ML-r²SCAN gives the Bi impurity in Ni at T = 650 K a ΔG_seg (bulk → GB) of -1.15 eV.